Estimates, from a fitted model

For each compound: ML-estimated bulk modulus K [GPa]; ML-estimated thermal conductivity [W/mK]; ML-estimated Debye temperature [kelvins]; ML-estimated enthalpy of formation ΔH_f [eV/atom]; ML-estimated mean atomic volume [Å³]
AlSi, 80 23.2 504 0.00 18.38
Mg(GaH4)2, 12 4.43 273 0.00 13.66
dysprosium rhodium iron oxide Dy2RhFeO6, 180 3.09 415 -2.7 11.39
Fe4Se3O, 40 3.15 220 -0.56 17.99
Ge2YPd, 110 13.4 302 -0.8 18.85
Ta3ClO7 (Pnma), 120 3.02 345 -2.9 14.41
Ho1.75Lu0.25O3, 150 6.5 389 -3.9 14.70
Na4Y0.1B1.9O5, 55 2.18 473 -2.4 11.68
Si4Ni17, 210 27.3 422 -0.36 10.76
gallium tin oxide Ga14Sn2O25, 170 6.2 519 -2.2 11.02
Sb6Se, 41 5.6 188 -0.07 29.5
Se0.76S0.04Co6.32Mo0.88, 190 7.7 413 -0.05 12.01
K10EuAl3Fe4As10, 28 1.46 212 -0.62 27.6
Cd0.89Mn0.11Se, 52 2.74 179 -0.71 27.4
NaAlC2O6, 76 4.74 618 -2.2 9.84
zirconium nickel germanide Zr2.1Ni2Ge0.9, 160 13.5 390 -0.72 15.89